Approximate values from a learned model:

compound  symmetry  functional  E(VB) − E(VB−1) [eV]
SrH8PbC7SO10  C2/c  ML-r2SCAN+rVV10  0.006